## chromium sesquisulfide(100) in C2/m, monoclinic
ML-RPBE results
adsorption energy of H by RPBE: 0.18 eV

## RuAl(110) on HfSiO4(100) (zircon structure)
ML-r2SCAN+rVV10 results
remark: this method failed a lab check
work of separation: 1.08 J/m²

## glassy Y$_{24.2}$Te$_{11.5}$Ta$_{4}$O$_{42.2}$N$_{18.1}$
ML-r²SCAN results
remark: a learned potential made the glass
formation energy: -2.37 eV/atom

## K$_{3}$LuSi$_{3}$O$_{9}$(110) in Pmn2$_{1}$, orthorhombic, from the bulk band edges
ML-r²SCAN results
ionization potential: 5.59 eV

## interface of GaSb$_{0.6875}$As$_{0.3125}$ with Cd$_{0.5625}$Mg$_{0.4375}$S$_{0.6875}$Te$_{0.3125}$, strained to InP (001)
ML-HSE06 + spin-orbit coupling results
remark: this method failed a lab check
electron barrier from the first layer into the second: -0.10 eV

## SrTe in bilayer form
ML-r2SCAN+rVV10 results
remark: this method failed a lab check
work of separation: 0.281 J/m²

## Sr$_{3}$GdIn$_{2}$O$_{9}$ in P$\bar{3}$m1, trigonal
ML-HSE06 results
predicted band gap: 0.00 eV

## Ba$_{4}$SnBi in C2/c, monoclinic
ML-r²SCAN results
energy of formation: -0.80 eV per atom

## hexagonal Cd(0001) deposited on trigonal MgO$_{2}$H$_{2}$(0001), coincidence cell 2
ML-r2SCAN+rVV10 with HSE06 band edges results
remark: this method failed a lab check
electron barrier: 4.33 eV

## BaCu$_{2}$O$_{2}$ in I4$_{1}$/amd, tetragonal, O vacancy defect (v$_{O}$)
ML-DD-RSH-CAM results
remark: further charges may be stable
transition level above valence band (+1/0): 1.45 eV

## In in P63/mmc, (10-11) surface
ML-r²SCAN results
work function: 3.95 eV

## Cr$_{7}$ReN$_{16}$(11$\bar{2}$0) in P$\bar{6}$m2, hexagonal
ML-RPBE results
adsorption energy of H by RPBE: -0.73 eV

## HfCr2Co2AsO12 in I-4, at 300 K
ML-r2SCAN+U results
isotopically pure lattice thermal conductivity: 8.8 W/(m K)

## Zr$_{3}$Tl$_{2}$Ge$_{4}$ in P$\bar{3}$m1, trigonal
ML-r2SCAN+rVV10 results
predicted band gap: 0.00 eV

## largely disordered CaSr gate on amorphous HfO$_{2}$
ML-r²SCAN results
remark: a learned potential made the glass; this method failed a lab check
effective work function: 3.22 eV

## inverse perovskite Ti$_{3}$InN(111) deposited on trigonal La$_{2}$O$_{3}$(0001)
ML-r2SCAN+rVV10 with HSE06 band edges results
remark: this method failed a lab check
electron barrier: 1.11 eV

## amorphous Sc58Ta25Si17 oxide
ML-r²SCAN results
remark: a learned potential made the glass
formation energy: -3.29 eV/atom

## CaBCrTiO6 in Pc
ML-r2SCAN+U, with HSE06's ε∞ results
static permittivity: 18.2

## Hf$_{3}$CSe$_{2}$ in P$\bar{6}$2m, hexagonal
ML-r²SCAN results
resistivity at 300 K: 22.8 μΩ cm

## Ta in Im-3m, dilute Y solute
ML-r²SCAN results
heat of solution from its element: 2.10 eV

## orthorhombic perovskite YScO$_{3}$(100)/cubic BaO(100)
ML-r2SCAN+rVV10 with HSE06 band edges results
valence offset (film less substrate): -1.27 eV

## δ-TaNi3 (010) on tetragonal Cu2ZnGeS4 (001)
ML-r2SCAN+rVV10 with HSE06 band edges results
remark: this method failed a lab check
electron barrier: 0.78 eV

## Ge2SnC2 in P63cm
ML-HSE06 results
predicted band gap: 0.14 eV

## Sr$_{3}$Fe$_{2}$O$_{5}$I$_{2}$ in bilayer form
ML-r2SCAN+rVV10 results
remark: this method failed a lab check
work of separation: 0.292 J/m²